Estimates for ideal, clean interfaces

{"compound": "Fd-3m LiGa(111) on P6/mmm LaGa2(0001)", "method": "ML-r²SCAN+rVV10", "work of separation [J/m²]": 1.99}
{"compound": "F-43m BAs(110) with a Fm-3m Ag(111) overlayer", "method": "ML-r²SCAN+rVV10", "remark": "this method failed a lab check: work of separation", "work of separation [J/m²]": 1.28}
{"compound": "Fd-3m MgCu2(110) with a Pm-3m LaSn3(110) overlayer", "method": "ML-r²SCAN+rVV10", "work of separation [J/m²]": 2.18}
{"compound": "Fm-3m SrO(100) with a P-3c1 Mg4Ta2O9(0001) overlayer", "method": "ML-r²SCAN+rVV10", "work of separation [J/m²]": 1.29}
{"compound": "I4/mcm Co2B(101) on Pmmn Ag3Sn(100)", "method": "ML-r²SCAN+rVV10", "work of separation [J/m²]": 2.5}
{"compound": "R-3c InF3(01-12) with a Fd-3m ZnAl2O4(111) overlayer", "method": "ML-r²SCAN+rVV10", "work of separation [J/m²]": 1.26}
{"compound": "Fm-3m LiBr(100) with a P-6m2 MoC(10-10) overlayer", "method": "ML-r²SCAN+rVV10", "remark": "this method failed a lab check: work of separation", "work of separation [J/m²]": 0.33}
{"compound": "Pbam Ru5Si3(110) with a P6_3/mmc MnSb(10-10) overlayer", "method": "ML-r²SCAN+rVV10", "work of separation [J/m²]": 2.94}
{"compound": "P21/m HfTe3(001) on R-3m Cs2O(10-14)", "method": "ML-r²SCAN+rVV10", "remark": "this method failed a lab check: work of separation", "work of separation [J/m²]": 0.55}
{"compound": "P6_3/mmc Co(10-10) with a P6_222 TaGe2(10-11) overlayer", "method": "ML-r²SCAN+rVV10", "work of separation [J/m²]": 3.52}
{"compound": "P-3m1 SnSe2(0001) with a F-43m LiZnN(110) overlayer", "method": "ML-r²SCAN+rVV10", "work of separation [J/m²]": 0.64}
{"compound": "P6/mmm NbAu2(11-20) on P63/mmc Mo2GaC(0001)", "method": "ML-r²SCAN+rVV10", "work of separation [J/m²]": 4.89}
{"compound": "P4_2/mnm MgF2(101) with a Pm-3m TiRe(100) overlayer", "method": "ML-r²SCAN+rVV10", "remark": "this method failed a lab check: work of separation", "work of separation [J/m²]": 0.74}
{"compound": "Tl(0001) deposited on LaScO3(001)", "method": "ML-r²SCAN+rVV10", "remark": "this method failed a lab check: a work of adhesion's change between two substrates", "work of separation [J/m²]": 0.59}
{"compound": "RuAl(110) on CoSi(001) (FeSi structure)", "method": "ML-r²SCAN+rVV10", "remark": "this method has passed no lab check, and failed one on pairs that react", "work of separation [J/m²]": 4.22}
{"compound": "F-43m BAs(110) with a Pm-3m FeNi3(110) overlayer", "method": "ML-r²SCAN+rVV10", "remark": "this method failed a lab check: work of separation", "work of separation [J/m²]": 3.58}
{"compound": "Y(0001) on B-ended ZrB2(0001) (aluminium diboride structure)", "method": "ML-r²SCAN+rVV10", "remark": "this method has passed no lab check, and failed one on pairs that react", "work of separation [J/m²]": 5.33}
{"compound": "I4_1/amd YPO4(100) with a P6_3/mmc NiSb(0001) overlayer", "method": "ML-r²SCAN+rVV10", "remark": "this method failed a lab check: work of separation", "work of separation [J/m²]": 1.09}
{"compound": "I4_1/amd NbBO4(100) with a P2_1/c Co2Al9(101) overlayer", "method": "ML-r²SCAN+rVV10", "remark": "this method failed a lab check: work of separation", "work of separation [J/m²]": 1.8}
{"compound": "Pm-3m NiAl(110) on I4/mmm La2O2Te(103)", "method": "ML-r²SCAN+rVV10", "remark": "this method failed a lab check: work of separation", "work of separation [J/m²]": 1.1}
{"compound": "P-3m1 Nd2O3(01-11) on R-3m Bi2Te3(0001)", "method": "ML-r²SCAN+rVV10", "work of separation [J/m²]": 0.4}
{"compound": "P2_13 PtAl(111) with a P6/mmm YGa2(0001) overlayer", "method": "ML-r²SCAN+rVV10", "work of separation [J/m²]": 4.15}
{"compound": "P4/nmm CaHCl(001) with a P-4m2 AlInP2(100) [zincblende (110)] overlayer", "method": "ML-r²SCAN+rVV10", "work of separation [J/m²]": 0.3}
{"compound": "Pm-3m YbHg(110) with a Pm-3n V3Sn(100) overlayer", "method": "ML-r²SCAN+rVV10", "work of separation [J/m²]": 2.23}
{"compound": "Pm-3m FeRh(100) with a Fm-3m NdSe(100) overlayer", "method": "ML-r²SCAN+rVV10", "work of separation [J/m²]": 2.39}
{"compound": "In(101) deposited on B-terminated AlB2(0001)", "method": "ML-r²SCAN+rVV10", "remark": "this method has passed no lab check, and failed one on pairs that react", "work of separation [J/m²]": 1.38}
{"compound": "Fm-3m LaH2(111) on I-42d CuGaSe2(101)", "method": "ML-r²SCAN+rVV10", "remark": "this method failed a lab check: work of separation", "work of separation [J/m²]": 1.67}
{"compound": "Pm-3m ScPt(110) with an Im-3m Nb(110) overlayer", "method": "ML-r²SCAN+rVV10", "work of separation [J/m²]": 3.64}
{"compound": "P21/m Pt6Si5(001) on P63/mmc Hf(0001)", "method": "ML-r²SCAN+rVV10", "work of separation [J/m²]": 4.34}
{"compound": "Fm-3m Li3Sb(111) with a Pmmn CuTe(001) overlayer", "method": "ML-r²SCAN+rVV10", "remark": "this method failed a lab check: work of separation", "work of separation [J/m²]": 0.55}
{"compound": "P-31c Ti3O(0001) with a Fd-3m YIr2(111) overlayer", "method": "ML-r²SCAN+rVV10", "work of separation [J/m²]": 4.38}
{"compound": "Cmcm ZrSi(010) with a P6_3/mmc Ru(10-11) overlayer", "method": "ML-r²SCAN+rVV10", "work of separation [J/m²]": 4.71}